# A fitted model's guesses

In20Cu2Ni3 (space group P3121) by ML-r²SCAN -> bulk modulus B0 60 GPa
Zr3MgNbP5 (space group P63mc) by ML-r²SCAN -> bulk modulus B0 124 GPa
Mn3Zn5Fe6Pt10 intermetallic (space group Cmmm, No. 65) by ML-r²SCAN -> bulk modulus B0 185 GPa
yttrium zirconium oxide (Y4Zr3O12) (space group P1, No. 1) by ML-r²SCAN -> bulk modulus B0 171 GPa
Th4CuPt3 intermetallic (space group P4/mmm, No. 123) by ML-r²SCAN -> bulk modulus B0 117 GPa
Pd2RuPt4Au4 (space group C2/m) by ML-r²SCAN -> bulk modulus B0 204 GPa
ScMg2Ir intermetallic (space group Cmcm, No. 63) by ML-r²SCAN -> bulk modulus B0 81 GPa
Ag2HgSiTe2S2 (space group C2, No. 5) by ML-r²SCAN+rVV10 -> bulk modulus B0 45.4 GPa
La2YTa2SbO12 (space group P2/c, No. 13) by ML-r²SCAN+rVV10 -> bulk modulus B0 148 GPa
InGaSbAs (space group P3m1, No. 156) by ML-r²SCAN+rVV10 -> bulk modulus B0 56 GPa
Sc2InNi2Pt2 intermetallic (space group P4/mmm, No. 123) by ML-r²SCAN -> bulk modulus B0 149 GPa
Co7TeS8 (space group P-6m2, No. 187) by ML-r²SCAN -> bulk modulus B0 100 GPa
CaIrSn2 intermetallic (space group Cmcm, No. 63) by ML-r²SCAN -> bulk modulus B0 83 GPa
scandium aluminum nitride (Sc3AlN2) (space group P63/mmc, No. 194) by ML-r²SCAN -> bulk modulus B0 135 GPa
palladium bismuth bromide (Pd6BiBr) (space group R3m, No. 160) by ML-r²SCAN -> bulk modulus B0 86 GPa
V2FeMoS2O14 (space group P42nm, No. 102) by ML-r²SCAN+U -> bulk modulus B0 102 GPa
Cu2Sb2Ir3Se5 (space group P-42m, No. 111) by ML-r²SCAN -> bulk modulus B0 118 GPa
Ba6La4Sc2O15 (space group P-1) by ML-r²SCAN -> bulk modulus B0 96 GPa
TiMn4Ag intermetallic (space group F-43m, No. 216) by ML-r²SCAN -> bulk modulus B0 78 GPa
C14H20Br2O2 (space group P21/c, No. 14) by ML-r²SCAN+rVV10 -> bulk modulus B0 11.6 GPa
lithium barium germanide (Li3BaGe3) (space group P63/m, No. 176) by ML-r²SCAN -> bulk modulus B0 33.4 GPa
Zn6Cd6Te9Se2S (space group P-31m, No. 162) by ML-r²SCAN -> bulk modulus B0 45.8 GPa
thorium chromium phosphide (Th4CrP3) (space group Pmmm, No. 47) by ML-GGA-PBEsol -> bulk modulus B0 110 GPa
Au3Zn4 (space group R-3m) by ML-r²SCAN -> bulk modulus B0 116 GPa
YGeNi4 (space group Cmmm) by ML-r²SCAN -> bulk modulus B0 162 GPa
SrGe2O4·H2O (space group C2/m, No. 12) by ML-r²SCAN -> bulk modulus B0 44.4 GPa
GaSBr (space group P213) by ML-r²SCAN -> bulk modulus B0 12.2 GPa
NbNiSbPdRu (space group P2/m) by ML-r²SCAN -> bulk modulus B0 189 GPa
scandium arsenide (Sc6As5) (space group C2/m, No. 12) by ML-r²SCAN+rVV10 -> bulk modulus B0 83 GPa
Zr6ZnIn5 intermetallic (space group P422, No. 89) by ML-r²SCAN -> bulk modulus B0 102 GPa
Y4Ni12Mg (space group Im-3m) by ML-r²SCAN -> bulk modulus B0 129 GPa
Sc2Ta2IrPdRu2 (space group P4mm) by ML-r²SCAN -> bulk modulus B0 198 GPa